Surrogate-model predictions

estimated DFT-r2SCAN run on zircon-type HfO4Si, O-vacancy-assisted migration of O-site Br, charge state +3 finished: migration barrier = 3.15 eV
ML-DFT-r2SCAN run on rock-salt NZr, N-vacancy-assisted migration of N-site Ru finished: migration barrier = 3.91 eV
estimated DFT-r2SCAN run on SiC (space group P63mc), Sr migration by the vacancy mechanism, 4H, on C's site, paired with a vacancy of C, charge 0 finished: migration barrier = 4.61 eV
ML-DFT-r2SCAN run on cuprite Cu2O, interstitial Te diffusion, charge state 0 finished: migration barrier = 0.41 eV
surrogate DFT-HSE06 run on YF3 (space group Pnma), Cu migration by the interstitial mechanism, orthorhombic, charge +2 finished: migration barrier = 1.59 eV
estimated DFT-HSE06 run on TiO2 (space group P42/mnm), Co migration by the interstitial mechanism, rutile, charge +1 finished: migration barrier = 0.83 eV
ML-estimated DFT-r2SCAN run on GeO2 (space group P3121), Sb migration by the interstitial mechanism, α-quartz, charge +5 finished: migration barrier = 1.59 eV
ML-predicted DFT-r2SCAN run on Pt, Pt-vacancy-assisted migration of Pt-site Ta finished: migration barrier = 1.49 eV
ML-predicted DFT-r2SCAN run on Si, Si-vacancy-assisted migration of Si-site Zn, charge state +2 finished: migration barrier = 1.36 eV
surrogate DFT-r2SCAN run on HfO2 (space group Pca21), P migration by the vacancy mechanism, polar orthorhombic, on O's site, paired with a vacancy of O, charge -1 finished: migration barrier = 2.85 eV
ML-predicted DFT-r2SCAN run on tetragonal O2Zr, interstitial Ca diffusion, charge state +2 finished: migration barrier = 1.98 eV
ML-DFT-r2SCAN run on cadmium telluride CdTe, Cd-vacancy-assisted migration of Cd-site Ge, charge state -2 finished: migration barrier = 1.45 eV